compound & symmetry & case & method & remark & result \\
\hline
Ca$_3$PN & Pm$\bar{3}$m, cubic & (210)-oriented surface, from the bulk band edges & ML-HSE06 & - & IP 2.81 eV \\
fcc Pd(100)/tetragonal MgSiAs$_2$(101) contact, lattice match 2 & - & - & ML-r2SCAN+rVV10 with HSE06 band edges & this method failed a lab check & E$_c$ − E$_F$ at the interface 0.98 eV \\
orthorhombic V$_3$B$_4$(001) with a bcc W(111) overlayer, lattice match 3 & - & - & ML-r2SCAN+rVV10 & this method failed a lab check & interfacial work of separation 5.95 J/m2 \\
cubic Cs$_2$TeBr$_6$(111)/tetragonal Ca$_4$Sb$_2$O(001) heterointerface & - & - & ML-r2SCAN+rVV10 with HSE06 band edges & - & valence-band edge of Cs$_2$TeBr$_6$ above that of Ca$_4$Sb$_2$O -2.25 eV \\
ordered Hf$_{0.5}$Ti$_{0.5}$Cu & P4/mmm, tetragonal & (110)-oriented surface & ML-r²SCAN & - & E$_{vac}$ − E$_F$ 4.04 eV \\
GaSb(001) contacted by Ga & - & - & ML-r²SCAN & - & areal energy density of the interface 0.60 J/m2 \\
barium tantalum manganese fluoride (Ba$_2$Ta$_2$MnF$_{16}$) & P$\bar{1}$, triclinic & - & ML-r2SCAN+U+rVV10 & - & effective mass of a hole (m*$_h$) 44 m0 \\
a-Al$_{19.6}$Sr$_{13.7}$Lu$_{7.8}$Hf$_{4.6}$O$_{35.3}$N$_{19}$ & - & - & ML-r2SCAN+rVV10 & a learned potential made the glass & mass density ρ$_m$ 5.40 g/cm^3 \\